However they are worded, all statements below give machine-learned estimates of the named method's results, not calculations or measurements. Some random noise has been added.

At the estimated HSE06 level, the pair stabilization energy (energy saved by combining two neutral defects into a neutral complex) for a single C atom replacing Ge directly beside Sb at a site normally held by Ge in GeO2 (P42/mnm) is 1.3 eV.
When Zn substituting for Si at the junction of NbGe2 (CrSi2 type) and Si(001) (remark: an idealized interface) is treated with estimated r2SCAN, the segregation energy (dopant energy at the best interface site minus that inside the semiconductor) is -1.7 eV.
Applied to NiAl(110) in contact with ζ-Fe2N-type V2C(111) across an interface containing 9.7e14 C atoms per square centimetre (remark: this method has passed no lab check, and failed one on pairs that react), estimated r2SCAN+rVV10 gives the relaxed adhesion energy (work per area to split the interface, minimized over which surface keeps the impurity) as 2.89 J/m2.
With estimated r2SCAN, the dopant segregation energy (best interface site relative to the semiconductor interior, negative if the interface is preferred) for the VRh/Si(001) heterointerface hosting an interstitial Cl atom (remark: an idealized interface) is about -2.3 eV.
The overall cluster binding energy (all species neutral, positive when more stable than the fully separated parts) obtained with estimated HSE06 for the dopant-decorated vacancy BiSV in Ge (Fd-3m) is 3.76 eV.
The entry for a pair of adjacent defects in bulk 2H-WS2 comprising the Mo-on-W substitution and C at a site normally held by S records the estimated HSE06 defect-pair binding energy (all species neutral, positive for attraction) as 0.97 eV.
Applied to SiGe (F-43m) containing an interstitial Mn atom and an extra Mn atom between lattice sites as nearest neighbours, estimated HSE06 gives the pair dissociation energy (energy needed to split the neutral pair into isolated neutral defects) as 1.34 eV.
Estimated HSE06 binding energy (neutral pair relative to its separate neutral parts, positive if bound) for the nearest-neighbour configuration of Br occupying one O site and As at a site normally held by Ti in rutile TiO2: about 1.0 eV.
At the estimated r2SCAN level, the interfacial dopant segregation energy for an interstitial Ni atom at the boundary between Si(110) and a film of NbIr (relaxed from COD 2310164) (remark: an idealized interface) is -1.3 eV.
For an interstitial C atom bound to a vacancy decorated with two N on adjacent substitutional sites in Si, we find the estimated HSE06 trapping energy (energy released when the neutral cluster binds one more neutral interstitial) to be 2.0 eV.
Note on Li at an interstitial site and Ru substituting for Ge on neighbouring sites in SiGe (F-43m): neutral-state binding energy with estimated HSE06 is 1.35 eV.
The estimated HSE06 number for the neutral binding energy (referenced to the two isolated neutral defects, positive if pairing is favoured) of the first-neighbour pair formed by substitutional Al on the In site and one N atom in an interstitial position in zinc-blende InP is about 0.60 eV.
